Machine-learning estimates, not calculations

Q: What does estimated r2SCAN+rVV10 give for Cmcm HfGe2(010) on Cmce BaSiN2(010) (remark: this method failed a lab check: work of separation)?
A: The work of separation is 0.8 J/m².

Q: What does estimated r2SCAN+rVV10 give for I-42m Cu2CdSiTe4(103) on Cmcm KCuO2(110)?
A: The work of separation is 0.4 J/m².

Q: What does estimated r2SCAN+rVV10 give for Nb<sub>2</sub>Se<sub>3</sub>(10-1) on a cubic CuI(110) substrate (remark: this method failed a lab check: work of separation)?
A: The work of separation is 0.2 J/m².

Task: estimate the estimated r2SCAN+rVV10 result for Hf(10-11) on a CoF<sub>2</sub>(101) substrate (remark: this method failed a lab check: work of separation).
Answer: work of separation 3.1 J/m²

Q: What does estimated r2SCAN+rVV10 give for Cr<sub>2</sub>AlC(0001) on a Co<sub>2</sub>AlSi<sub>2</sub>(0001) substrate?
A: The work of separation is 4.7 J/m².

Task: estimate the estimated r2SCAN+rVV10 result for YbSi<sub>2</sub>(10-11) on a LiZn(111) substrate.
Answer: work of separation 1.4 J/m²

Q: What does estimated r2SCAN+rVV10 give for KF(100) on an InSbS<sub>3</sub>(001) substrate?
A: The work of separation is 0.2 J/m².

Task: estimate the estimated r2SCAN+rVV10 result for P43212 Y2Ge2O7(001) on Fddd InOF(011).
Answer: work of separation 1.7 J/m²

Q: What does estimated r2SCAN+rVV10 give for LuIr<sub>2</sub>(111) on a NdPt<sub>2</sub>(111) substrate?
A: The work of separation is 4.7 J/m².

Task: estimate the estimated r2SCAN+rVV10 result for Fm-3m Ag(110) on P-6m2 MoC(10-10).
Answer: work of separation 2.4 J/m²

Task: estimate the estimated r2SCAN+rVV10 result for AuZn(100) on a K<sub>2</sub>Te(111) substrate (remark: this method failed a lab check: work of separation).
Answer: work of separation 0.6 J/m²

Q: What does estimated r2SCAN+rVV10 give for Pm-3n Nb3Sn(111) on Fm-3m Cu(100)?
A: The work of separation is 3.2 J/m².

Task: estimate the estimated r2SCAN+rVV10 result for Ba<sub>2</sub>OTe(001) on a MnTiO<sub>3</sub>(10-14) substrate.
Answer: work of separation 0.6 J/m²

Q: What does estimated r2SCAN+rVV10 give for Fm-3m Pt(110) on Pmn21 AgCd2GaS4(100) (remark: this method failed a lab check: work of separation)?
A: The work of separation is 2.1 J/m².

Q: What does estimated r2SCAN+rVV10 give for Fe<sub>3</sub>O<sub>4</sub>(110) on a CuInSe<sub>2</sub>(110) substrate (remark: this method failed a lab check: work of separation)?
A: The work of separation is 1.1 J/m².

Q: What does estimated r2SCAN+rVV10 give for Pm-3m CuAu3(111) on Cmc21 Ge2ON2(110) (remark: this method failed a lab check: work of separation)?
A: The work of separation is 1.6 J/m².

Task: estimate the estimated r2SCAN+rVV10 result for PtS<sub>2</sub>(0001) on a CaPtO<sub>3</sub>(010) substrate.
Answer: work of separation 1 J/m²

Task: estimate the estimated r2SCAN+rVV10 result for monoclinic MoO<sub>2</sub>(10-1) on a MgF<sub>2</sub>(110) substrate (remark: this method failed a lab check: work of separation).
Answer: work of separation 1.1 J/m²

Task: estimate the estimated r2SCAN+rVV10 result for Li(110) on a PdGe(101) substrate.
Answer: work of separation 2.2 J/m²

Q: What does estimated r2SCAN+rVV10 give for NbPd<sub>3</sub>(001) on a GdScO<sub>3</sub>(100) substrate (remark: this method failed a lab check: work of separation)?
A: The work of separation is 2.4 J/m².

Task: estimate the estimated r2SCAN+rVV10 result for the Ru(0001)/N-terminated Ti<sub>3</sub>AlN(111) interface (remark: this method has passed no lab check, and failed one on pairs that react).
Answer: work of separation 4.5 J/m²

Task: estimate the estimated r2SCAN+rVV10 result for TaRu(101) on a ScGe<sub>2</sub>(010) substrate.
Answer: work of separation 3.9 J/m²

Task: estimate the estimated r2SCAN+rVV10 result for PbSe(100) on a Na<sub>2</sub>PtO<sub>2</sub>(010) substrate.
Answer: work of separation 0.8 J/m²

Task: estimate the estimated r2SCAN+rVV10 result for Au(111) on CoSi2(110) (fluorite structure) (remark: this method has passed no lab check, and failed one on pairs that react).
Answer: work of separation 2.5 J/m²

Q: What does estimated r2SCAN+rVV10 give for LaNi<sub>2</sub>(111) on an YNi<sub>2</sub>(111) substrate?
A: The work of separation is 3.2 J/m².

Q: What does estimated r2SCAN+rVV10 give for ZrTe(11-20) on a Bi<sub>2</sub>Te<sub>2</sub>Se(0001) substrate (remark: this method failed a lab check: work of separation)?
A: The work of separation is 0.8 J/m².

Q: What does estimated r2SCAN+rVV10 give for Ba<sub>2</sub>ZnAs<sub>2</sub>(010) on a SrMg<sub>2</sub>Sb<sub>2</sub>(10-11) substrate?
A: The work of separation is 0.7 J/m².

Q: What does estimated r2SCAN+rVV10 give for I4/mcm Hf2Si(101) on Pmc21 InGaN2(010) [wurtzite (10-10)] (remark: this method failed a lab check: work of separation)?
A: The work of separation is 2.7 J/m².

Q: What does estimated r2SCAN+rVV10 give for Fm-3m LiI(110) on Pnma ThSe2(101)?
A: The work of separation is 0.4 J/m².

Q: What does estimated r2SCAN+rVV10 give for the Ba(110)/LiTaO<sub>3</sub>(10−10) interface (remark: this method failed a lab check: a work of adhesion's change between two substrates)?
A: The work of separation is 1.2 J/m².

Q: What does estimated r2SCAN+rVV10 give for MoN(11-20) on a Re(10-11) substrate?
A: The work of separation is 5.1 J/m².

Q: What does estimated r2SCAN+rVV10 give for P63/mmc Re(0001) on P3121 GaAsO4(0001) (remark: this method failed a lab check: work of separation)?
A: The work of separation is 2 J/m².